Surrogate-model predictions for known or invented materials (not simulated directly)

With ML-r2SCAN meta-GGA, we obtain for amorphous Ni48B22Si30 (remark: a learned potential made the glass; the modulus is about 15% above a fully relaxed glass's) a Young's modulus E of 162 GPa.
Calculations on a rhombohedral YOF(0001)/monoclinic NiWO4(010) junction with ML-r²SCAN+rVV10 with HSE06 band edges yield a valence band discontinuity ΔE_v (positive if higher in YOF) of -0.3 eV.